Calculated results with some random noise added

approximate HSE06 gives the Cl_C-V_Si pair in 4H-SiC (space group P63mc) an energy of the +2/+1 transition below the conduction band bottom of 1.91 eV.